Estimates for ideal, clean interfaces

ThSe(100)/Li(110) stack | estimated r2SCAN+rVV10 | work of separation 0.85 J/m²
tetragonal PbTiO3(100)/Na2Se(111) stack | estimated r2SCAN+rVV10 | work of separation 0.93 J/m²
In(101)/Co2AlSi2(11-20) stack | estimated r2SCAN+rVV10 | work of separation 1.78 J/m²
TiO2(101) (I4_1/amd)/Te2O5(001) stack | estimated r2SCAN+rVV10 | work of separation 0.79 J/m²
ErMg(110)/KO(111) stack | estimated r2SCAN+rVV10 (remark: this method failed a lab check: work of separation) | work of separation 0.6 J/m²
Cr2AlC(0001)/cubic C(110) stack | estimated r2SCAN+rVV10 (remark: this method failed a lab check: work of separation) | work of separation 6.01 J/m²
Nb(110)/NaI(110) stack | estimated r2SCAN+rVV10 (remark: this method failed a lab check: work of separation) | work of separation 0.74 J/m²
NbGa3(101)/ScSe(100) stack | estimated r2SCAN+rVV10 | work of separation 1.45 J/m²
Nb(110)/ScPt3(110) stack | estimated r2SCAN+rVV10 | work of separation 5.14 J/m²
HfSi(001)/Co2MnSi(111) stack | estimated r2SCAN+rVV10 | work of separation 4.54 J/m²
Cu2HgSiSe4(010)/KErTe2(0001) stack | estimated r2SCAN+rVV10 | work of separation 0.26 J/m²
MgPd(100)/Rb2ZnCl4(001) stack | estimated r2SCAN+rVV10 (remark: this method failed a lab check: work of separation) | work of separation 0.52 J/m²